Source of all values: a machine-learned model estimating the named method's output, not calculations or measurements. Some random noise has been added.

Using estimated DFT (r2SCAN), we find that the interface segregation energy (lowest-energy interface site minus semiconductor bulk site) for a substitutional N atom where titanium diboride meets silicon(111) (remark: an idealized interface) is -2.7 eV.
Q: What is the estimated DFT (r2SCAN) interface segregation energy (referenced to the dopant inside the semiconductor, negative if the best interface site attracts it) for an interface between nickel disilicide and SiGe(110) containing an extra C atom between lattice sites (remark: an idealized interface)? A: about -0.65 eV.
The entry for thallium(0001)/Ti-terminated 211 MAX-type Ti₂AlN(0001) with N impurities at 6.0e14 cm⁻² between film and substrate (remark: this method has passed no lab check, and failed one on pairs that react) records the estimated r2SCAN+rVV10 work of separation as 1.25 J/m².
Our estimated r2SCAN+rVV10 estimate of the relaxed work of separation (cost per unit area of detaching the film, with the impurity on the more favourable face) for tin(100) on anti-anatase-type dimolybdenum nitride (100) with Mg at an areal density of 2.0 nm^-2 where the two meet (remark: this method has passed no lab check, and failed one on pairs that react) is about 2.2 J/m².
Estimated DFT (r2SCAN) | an extra Al atom between lattice sites at the boundary between SiGe(001) and a film of hafnium disilicide (remark: an idealized interface) | best-site segregation energy | -2.59 eV
Using estimated DFT (r2SCAN), we find that the relaxed work of separation for ruthenium(0001)/tugarinovite-type molybdenum dioxide (1̄01) with 9.9 atoms/nm² of Zr between film and substrate (remark: not checked against measurements) is 2.99 J/m².
